Throughout this document, values are a machine-learned model's estimates of what the named functional would produce, not calculations or measurements. Some random noise has been added.

The work of separation (relaxed, with the impurity staying on whichever surface gives the lower energy) that surrogate DFT-r2SCAN assigns to beryllium(0001)/Mo-terminated molybdenum diboride (0001) with 12.7 boron atoms per square nanometre between film and substrate (remark: not checked against measurements) is 3.3 J m-2.
This section concerns the cobalt(0001)/Al-terminated Ti2AlN(0001) boundary decorated with an amount of titanium equivalent to 0.15 ML (remark: not checked against measurements), whose film-substrate work of separation (including relaxation, with the impurity remaining on the surface where it is more stable) in surrogate DFT-r2SCAN is 3.5 J m-2.
Density functional theory with surrogate DFT-r2SCAN puts the relaxed film-substrate work of separation for CuAu(101)/molybdenum monoboride (112) with 0.25 ML of titanium between film and substrate (remark: not checked against measurements) at 2.4 J m-2.
Density functional theory with surrogate DFT-r2SCAN puts the relaxed work of separation (cost per unit area of detaching the film, with the impurity on the more favourable face) for a layer of CuAu(101) on a substrate of yttrium oxyfluoride (0001) with sulfur at 11.3 atoms per nm² sandwiched between them (remark: not checked against measurements) at about 0.05 J m-2.
Applied to tungsten(110) on B-terminated dimolybdenum boride (001) with phosphorus at 0.89 monolayer coverage where the two meet (remark: not checked against measurements), surrogate DFT-r2SCAN gives the work of separation as about 1.6 J m-2.
When a film of palladium(001) on ruthenium dioxide (101) with 10.3 atoms/nm² of carbon at the interface (remark: this method has passed no lab check, and failed one on pairs that react) is treated with surrogate r²SCAN+rVV10, the relaxed work of separation is about 1.91 J m-2.
Surrogate r²SCAN+rVV10 | the ruthenium(0001)/baddeleyite-structured zirconia(-111) stack with 0.43 ML of oxygen between the layers (remark: this method failed a lab check: a work of adhesion's change between two substrates) | relaxed adhesion energy (work per area to split the interface, minimized over which surface keeps the impurity) | 1.4 J m-2
The relaxed separation work (lower of the values for leaving the impurity on the film or on the substrate) that surrogate r²SCAN+rVV10 assigns to the antimony(0001)/tantalum disilicide (10-11) stack with an amount of carbon equivalent to 1.90 ML between the layers (remark: this method has passed no lab check, and failed one on pairs that react) is 0.59 J m-2.
Note on potassium(110) on tungsten disilicide (001) with 7.3 atoms of hydrogen per square nanometre between them (remark: not checked against measurements): work of separation (relaxed separated slabs minus the joined interface, per unit area, with the impurity on its preferred side) with surrogate DFT-r2SCAN is 0.81 J m-2.
Surrogate r²SCAN+rVV10 | the chromium(110)/sodium oxide (111) interface with 4.8 atoms of nitrogen per square nanometre (remark: this method failed a lab check: a work of adhesion's change between two substrates) | work of separation after relaxation | about 0.6 J m-2
If surrogate DFT-r2SCAN is used for the tantalum(110)/baddeleyite-structured hafnium oxide (-111) junction incorporating 12.6 atoms of nitrogen per square nanometre (remark: not checked against measurements), the resulting separation energy per unit area (after relaxation, impurity kept on the side that minimizes the energy) is 0.7 J m-2.
Surrogate DFT-r2SCAN | the gold(111)-on-tungsten trioxide (001) interface carrying 1.2e15 boron atoms per square centimetre (remark: not checked against measurements) | work of separation (relaxed, with the impurity staying on whichever surface gives the lower energy) | 0.44 J m-2
Within surrogate r²SCAN+rVV10, the relaxed separation work for the chromium(110)/titanium monoboride (210) interface after the addition of sulfur impurities at 1.3e15 cm⁻² (remark: this method has passed no lab check, and failed one on pairs that react) comes to about 1.6 J m-2.
If you need the relaxed work of separation for hafnium silicate (100) covered first with 5.1e14 chlorine atoms per square centimetre and then with nickel(111) (remark: not checked against measurements), surrogate DFT-r2SCAN gives about 0.03 J m-2.
With exchange and correlation described by surrogate DFT-r2SCAN, the work of separation (relaxed separated slabs minus the joined interface, per unit area, with the impurity on its preferred side) for TiO2-terminated strontium titanate (001) coated with gold(111), with 7.7e14 atoms/cm² of hydrogen at the boundary (remark: not checked against measurements) is 0.19 J m-2.
Surrogate DFT-r2SCAN predicts the work of separation (relaxed separated slabs minus the joined interface, per unit area, with the impurity on its preferred side) for nickel monoaluminide (110) on B-terminated zirconium diboride (0001) with oxygen at an areal density of 11.5 nm^-2 where the two meet (remark: not checked against measurements) to be 0.60 J m-2.
We consider the silver(001)/palladium silicide (11-21) interface after the addition of 4.7e14 titanium atoms per square centimetre (remark: this method has passed no lab check, and failed one on pairs that react), for which the surrogate r²SCAN+rVV10 separation energy per unit area (after relaxation, impurity kept on the side that minimizes the energy) is about 3.0 J m-2.
Within surrogate r²SCAN+rVV10, the relaxed adhesion energy (work per area to split the interface, minimized over which surface keeps the impurity) for an overlayer of thallium(0001) on magnesium fluoride (101) with chromium at an areal density of 6.9 nm^-2 at the buried interface (remark: this method failed a lab check: a work of adhesion's change between two substrates) comes to 0.6 J m-2.
